These calculated values have been blurred a little, so none is exact

* ferroelectric orthorhombic hafnium(IV) oxide, $\mathrm{La_{Hf}}$-$\mathrm{Sc_{Hf}}$: approximate HSE06 (remark: the host may rearrange around La_Hf–Sc_Hf(0)) trap level E$_t$ − E$_v$ (2-/0) 1.45 eV
* alpha-Al2O3 (R-3c), Y on Al's site next to Y on Al's site: approximate HSE06 trap level E$_t$ − E$_v$ (0/+) 0.46 eV
* 4H-carborundum, $\mathrm{Al_{Si}}$-$\mathrm{C_{i}}$: approximate HSE06 trap level E$_t$ − E$_v$ (+/3+) 0.04 eV
* ordered Hf$_{0.5}$Zr$_{0.5}$O$_2$ (Pc), $\mathrm{Sr_{Hf}}$-$\mathrm{Y_{Zr}}$, an ordered alloy: approximate HSE06 (remark: the host may rearrange around Sr_Hf–Y_Zr(+1); the host may rearrange around Sr_Hf–Y_Zr(0)) trap level E$_t$ − E$_v$ (0/+) 0.89 eV